Rough figures, taken from calculations and perturbed at random

compound  symmetry  system  functional  result
monoclinic HfO2  -  N atom occupying an O site  approximate HSE06  ε(+4/+2) referenced to the valence band edge 1.4 eV
diamond cubic Si  Fd-3m  carbon in place of one silicon atom paired with a vacancy on the silicon site  approximate HSE06  ε(0/-1) above the valence band maximum 0.73 eV
alpha-Al2O3  -  complex of F in place of one O atom and Y on the Al site  approximate HSE06  thermodynamic charge transition level (+1/-1) from the valence band 6.68 eV
monoclinic ZrO2  P21/c  Y substituting for Zr directly beside the O vacancy  approximate HSE06  transition level above valence band (+1/0) 3.72 eV